Calculated results with some random noise added

Formula  Space group  System  Method  Remark  Result
β-Ga2O3  -  (S_O–V_O) defect complex  approximate HSE06 hybrid DFT  -  binding energy (positive if they attract) (S_O(+2) + v_O(+2) → S_O–v_O(+4)) -0.13 eV
ferroelectric orthorhombic HfO2  -  (C_O–Sr_Hf) defect complex  approximate HSE06 hybrid DFT  -  binding energy (positive if they attract) (C_O(-1) + Sr_Hf(-2) → C_O–Sr_Hf(-3)) -0.38 eV
diamond cubic Si  Fd-3m  (As_Si–Te_Si) defect complex  approximate HSE06 hybrid DFT  -  binding energy (positive if they attract) (As_Si(+1) + Te_Si(0) → As_Si–Te_Si(+1)) 0.82 eV
HfZrO4  Pc  Al on Hf's site next to N on O's site, an ordered alloy  approximate HSE06 hybrid DFT  the host may rearrange around Al_Hf–N_O(+6); Al_Hf–N_O(+6) may not be converged; the host may rearrange around Al_Hf(+1); the host may rearrange around N_O(+5); N_O(+5) may not be converged  binding energy (positive if they attract) (Al_Hf(+1) + N_O(+5) → Al_Hf–N_O(+6)) 3.3 eV
wurtzite GaN  P63mc  (As_N–B_Ga) defect complex  approximate HSE06 hybrid DFT  As_N–B_Ga(+4) may not be converged  binding energy (positive if they attract) (As_N(+1) + B_Ga(+1) + 2 h⁺ → As_N–B_Ga(+4)) 1.78 eV
4H-CSi  -  complex of a chlorine-for-carbon substitution and a vanadium-for-silicon substitution  approximate HSE06 hybrid DFT  -  binding energy (positive if they attract) (Cl_C(0) + vanadium_Si(-1) → Cl_C–vanadium_Si(-1)) 1.09 eV